Surrogate-model predictions

Task: estimate the ML-HSE06 result for the Fe_Ga-Sc_Ga pair in CuAu-type InGaAs2 (an ordered alloy).
Answer: energy gain upon Fe_Ga(0) + Sc_Ga(0) → Fe_Ga–Sc_Ga(0) 0.05 eV